Estimates for ideal, clean interfaces

## Pm-3m Fe4N(110) on Pnnm FeP2(001)
ML-predicted r2SCAN+rVV10 results
remark: this method failed a lab check: work of separation
separation work: 3.45 J/m²

## tetragonal ZnP$_2$ (001) with a hexagonal Nd$_2$O$_3$ (01-11) overlayer
ML-predicted r2SCAN+rVV10 results
separation work: 0.8 J/m²

## monoclinic Sb$_2$AsS$_2$ (20-1) with a tetragonal ZnSnAs$_2$ (100) overlayer
ML-predicted r2SCAN+rVV10 results
separation work: 0.56 J/m²

## chalcopyrite CaGeN$_2$ (001) with a tetragonal ZrH$_2$ (101) overlayer
ML-predicted r2SCAN+rVV10 results
remark: this method failed a lab check: work of separation
separation work: 2.1 J/m²

## monoclinic Zn$_3$Mo$_2$O$_9$ (001) with an orthorhombic Ag$_3$PSe$_4$ (010) overlayer
ML-predicted r2SCAN+rVV10 results
separation work: 0.37 J/m²

## tetragonal CuGaSe$_2$ (110) with a fcc Cu (110) overlayer
ML-predicted r2SCAN+rVV10 results
remark: this method failed a lab check: work of separation
separation work: 1.55 J/m²

## cubic InSb (110) with an orthorhombic Pt$_2$Ge$_3$ (100) overlayer
ML-predicted r2SCAN+rVV10 results
remark: this method failed a lab check: work of separation
separation work: 1.34 J/m²

## β-BeO$_2$H$_2$ (101) with a hexagonal Tm (0001) overlayer
ML-predicted r2SCAN+rVV10 results
remark: this method failed a lab check: work of separation
separation work: 1.21 J/m²

## tetragonal Ta$_4$N$_5$ (100) with a hexagonal Tc (0001) overlayer
ML-predicted r2SCAN+rVV10 results
separation work: 3.59 J/m²

## hexagonal ScB$_2$ (11-20) with a trigonal ZrTe$_2$ (0001) overlayer
ML-predicted r2SCAN+rVV10 results
separation work: 1.09 J/m²

## bcc Cs (110) with a hexagonal Dy (10-10) overlayer
ML-predicted r2SCAN+rVV10 results
separation work: 0.54 J/m²

## hexagonal ScTe (10-10) with a tetragonal Co$_2$B (110) overlayer
ML-predicted r2SCAN+rVV10 results
separation work: 2.5 J/m²

## monoclinic Hf$_2$Te (001) with a CsCl-type ThTe (110) overlayer
ML-predicted r2SCAN+rVV10 results
separation work: 1.39 J/m²

## tetragonal Mo$_2$B (101) with a D03 LaMg$_3$ (110) overlayer
ML-predicted r2SCAN+rVV10 results
separation work: 2.92 J/m²

## WC-type MoP (0001) with a hexagonal Tb (10-11) overlayer
ML-predicted r2SCAN+rVV10 results
separation work: 3.88 J/m²

## cubic BP (110) with a tetragonal SnO$_2$ (100) overlayer
ML-predicted r2SCAN+rVV10 results
separation work: 3.92 J/m²